Compound; Space group; Theory; Hole mass [m_e]
CsKZr2Ag2O6; P-1; ML-r2SCAN; 2.8
monoclinic CuMgSiO5; C2/c; ML-r²SCAN+U; 2.7
hexagonal PaCl5; P63/mmc; ML-r²SCAN+rVV10; 2.6
triclinic C12H11N3OSn; P-1; ML-r²SCAN+rVV10; 6
Tl2Cd3Cl8; C2/m; ML-r²SCAN+rVV10; 1.8
triclinic Ni5Re4Mn6O40; P-1; ML-r²SCAN+U+rVV10; 15
Ni3MoO6; P-1; ML-r²SCAN+U; 4
monoclinic HfSnGe2O7; C2; ML-r2SCAN; 2.8